Estimated by a model fitted to DFT

Within ML-estimated r2SCAN+rVV10, a film of PdTe(10-10) on TaTe4(100) is found to have an interfacial work of separation of 0.37 J m-2.